Task: estimate the ML-DFT-r2SCAN result for TiV2Zn2Ni17Ru2 (No. 216).
Answer: bare plasma frequency ωpl 2.3 eV

Task: estimate the ML-DFT-r2SCAN result for Ba2Ca3Al3Ge4 (No. 189).
Answer: bare plasma frequency ωpl 2.4 eV

Task: estimate the ML-DFT-r2SCAN result for Nb6SnBi (No. 200).
Answer: bare plasma frequency ωpl 3.0 eV

Q: What does ML-r2SCAN, from the Fermi surface give for Ta2P (P-62m)?
A: The mean plasma frequency is 2.9 eV.

Task: estimate the ML-DFT-r2SCAN result for YCa11Ni (No. 12).
Answer: bare plasma frequency ωpl 2.3 eV

Task: estimate the ML-r2SCAN+rVV10 result for Zn2SnSb3 (No. 9).
Answer: bare plasma frequency ωpl 3.2 eV

Q: What does ML-DFT-r2SCAN give for Si4Ni5P6Rh15 (No. 38)?
A: The bare plasma frequency ωpl is 2.5 eV.

Task: estimate the ML-DFT-r2SCAN result for Y2TlPtO8 (No. 65).
Answer: bare plasma frequency ωpl 1.2 eV

Q: What does ML-DFT-r2SCAN give for Ga2Si6Ag2Pt3Au2 (No. 139)?
A: The bare plasma frequency ωpl is 4.7 eV.

Task: estimate the ML-DFT-r2SCAN result for Ru5RhAl6 (No. 65).
Answer: bare plasma frequency ωpl 6.3 eV

Q: What does ML-DFT-r2SCAN give for Y3Ni4Si4 (No. 71)?
A: The bare plasma frequency ωpl is 3.5 eV.

Task: estimate the ML-r2SCAN, from the Fermi surface result for MoCoP2 (Pnma).
Answer: mean plasma frequency 2.8 eV

Task: estimate the ML-DFT-r2SCAN result for LiMgPtGe (No. 216).
Answer: bare plasma frequency ωpl 6.6 eV

Task: estimate the ML-DFT-r2SCAN result for Nb4In5Fe2Pd5 (No. 10).
Answer: bare plasma frequency ωpl 2.5 eV

Q: What does ML-DFT-r2SCAN give for Sc2GaSiPt2Rh2 (P-3m1)?
A: The bare plasma frequency ωpl is 4.2 eV.

Q: What does ML-DFT-r2SCAN give for Pu2Nb3Al8Si2W3 (No. 46)?
A: The bare plasma frequency ωpl is 1.6 eV.

Q: What does ML-DFT-r2SCAN give for MgRu6GeAs3 (No. 187)?
A: The bare plasma frequency ωpl is 2.9 eV.

Q: What does ML-DFT-r2SCAN give for Sc2FeIn8 (No. 123)?
A: The bare plasma frequency ωpl is 3.2 eV.

Q: What does ML-DFT-r2SCAN give for Sr2Ag4In3 (Cmce)?
A: The bare plasma frequency ωpl is 3.9 eV.

Q: What does ML-DFT-r2SCAN give for LaMgAl5 (No. 123)?
A: The bare plasma frequency ωpl is 5.4 eV.

Task: estimate the ML-DFT-r2SCAN result for Sc3CoNi2 (No. 65).
Answer: bare plasma frequency ωpl 5.0 eV

Q: What does ML-DFT-r2SCAN give for LaPtCuHf2 (No. 119)?
A: The bare plasma frequency ωpl is 3.6 eV.

Q: What does ML-DFT-r2SCAN give for Ti4VZn3 (No. 123)?
A: The bare plasma frequency ωpl is 2.1 eV.

Task: estimate the ML-DFT-r2SCAN result for Zr2VFe3 (P4/mbm).
Answer: bare plasma frequency ωpl 3.9 eV

Q: What does ML-DFT-r2SCAN give for La2NiFe (No. 38)?
A: The bare plasma frequency ωpl is 2.3 eV.

Q: What does ML-DFT-r2SCAN give for Al4ZnAg4Pd4Au3 (No. 2)?
A: The bare plasma frequency ωpl is 6.4 eV.

Q: What does ML-DFT-r2SCAN give for Mg3Pd2RuPt2W2 (No. 123)?
A: The bare plasma frequency ωpl is 4.9 eV.

Q: What does ML-DFT-r2SCAN give for GaCoZn2 (No. 216)?
A: The bare plasma frequency ωpl is 4.6 eV.

Task: estimate the ML-DFT-r2SCAN result for Sr2Ni15Zn2 (No. 166).
Answer: bare plasma frequency ωpl 3.1 eV

Q: What does ML-r2SCAN+rVV10, from the Fermi surface give for Ba2ZnSbO6 (No. 225)?
A: The mean plasma frequency is 2.1 eV.

Q: What does ML-DFT-r2SCAN give for Ti3Co2Pt (No. 164)?
A: The bare plasma frequency ωpl is 3.1 eV.

Q: What does ML-DFT-r2SCAN give for ThHfPd6 (P63/mmc)?
A: The bare plasma frequency ωpl is 3.4 eV.